Task: estimate the ML-r2SCAN+rVV10 result for Cs₂TlLiCl₆ [No. 225].
Answer: electron effective mass 0.52 mₑ

Q: What does ML-r2SCAN+U give for Ti₆V₅Ge₄O₂₀ [No. 71]?
A: The estimated energy band gap is 0.37 eV.